Approximate values: calculated results with some random noise added.

The approximate r2SCAN value of the migration barrier within the (0 0 1) plane for Pd migration by the vacancy mechanism in TaN (P-6m2, WC-type, on Ta's site, paired with a vacancy of Ta) is about 2.8 eV.
According to approximate PBE0, the trap level E$_{t}$ − E$_{v}$ (-1/0) for the Mg–Y complex (MgHf–YHf) in polar orthorhombic hafnium oxide (Pca2$_{1}$, #29) equals about 1.07 eV.
The approximate HSE06 data give the binding energy (neutral pair from neutral constituents, isolated defects minus complex) for the Nb–Zn complex (NbSn–ZnSn) in cassiterite (tin dioxide) as about 2.95 eV.
Note on GeH on MoSi2N4 (remark: this method failed a lab check: barrier for holes): valence band offset (MoSi$_{2}$N$_{4}$ relative to GeH) with approximate r2SCAN+rVV10 with HSE06 band edges is about -0.99 eV.
Our approximate HSE06 estimate of the trap level E$_{t}$ − E$_{v}$ (0/+1) for the P–Sc complex (PC–ScSi) in 4H-silicon carbide is about 0.47 eV.
Modelling Cr(110)/Mo$_{2}$C(111) (ζ-Fe2N type) with approximate r2SCAN+rVV10, one finds that the ideal work of separation is about 3.4 J m⁻².
The approximate r2SCAN data give the segregation energy relative to bulk silicon for C replacing Ge or Si at the interface between Si$_{0.5}$Ge$_{0.5}$ and the Si(001) substrate (1.69×10¹⁴ per cm²) (remark: the alloy is an ordered stand-in) as about -0.10 eV.
The approximate r2SCAN result for the upper bound on the 3D migration barrier of migration of the As interstitial in Ga$_{2}$O$_{3}$ (gallium oxide) (C2/m, #12, β-phase, q=+5) (remark: r2SCAN's barrier changed by +0.31 eV from the smaller supercell to the larger, so it may not be converged in the cell's size; In r2SCAN a form with the displaced host atom further from the guest, or the host further rearranged, lies up to 0.4 eV below the lowest compact form) is about 2.12 eV.
With exchange and correlation described by approximate r2SCAN (Ansatz, relaxing), the ΔE$_{seg}$ per defect for a (11-21) grain boundary in Ru with S substituted at the small-volume site is about -0.64 eV.
Going by approximate r2SCAN+rVV10 with HSE06 band edges, the hole injection barrier for P6/mmm YGa2(0001) on R-3c AlF3(01-12) (remark: this method failed a lab check: a barrier's change between two metals on one substrate) should be about 7.89 eV.
With exchange and correlation described by approximate r2SCAN, the work per unit area to separate the interface without relaxation for an Ag$_{3}$Zn electrode on amorphous HfSiO$_{4}$ (remark: a learned potential made the glass) is 0.6 J m⁻².
